Estimates, from a fitted model

For each compound: ML-estimated band gap [electron volts]; ML-estimated formation enthalpy [eV/at.]; ML-estimated heat conductivity [W/(m K)]
Ba3NaS7TiYb is 2.10 -2.1 0.85
tetragonal Y0.796Sc0.1692Fe0.0299Eu0.005PO4 (I41/amd) is 5.48 -3.3 7.9
RhS4Sb is 1.23 -0.40 5.7
BaHgTe2 is 1.08 -1.1 0.486
cubic Ba3NP (Pm-3m) is 1.12 -1.0 1.14
B2S1.3Se0.7O9 is 5.88 -1.7 6.4
Ge0.6979Sn0.2991Se is 1.00 -0.34 0.82
FK5Nd4O16V4 is 1.64 -3.0 1.44